Calculated results with some random noise added

Task: estimate the approximate DFT-HSE06 result for a Re atom occupying a Mo lattice site in 2H-molybdenum disulfide (No. 194) (remark: the donor level of Re_Mo is probably too deep; at or just beyond a band edge in HSE06).
Answer: acceptor level (0/−1) below E_c -0.78 eV

Q: What does approximate DFT-HSE06 give for F on N's site next to F on N's site in wurtzite GaN (P63mc)?
A: The transition level (+4/+2) below E_c is 2.25 eV.

Q: What does approximate DFT-HSE06 give for the complex formed by an Ag atom occupying a Zn lattice site and a N atom occupying an O lattice site in wurtzite zinc oxide (No. 186)?
A: The transition level (+2/0) below E_c is 1.53 eV.

Q: What does approximate DFT-HSE06 give for the complex formed by a C atom occupying an O lattice site and a Mg atom occupying a Hf lattice site in monoclinic hafnium oxide?
A: The transition level (0/−2) below E_c is 2.03 eV.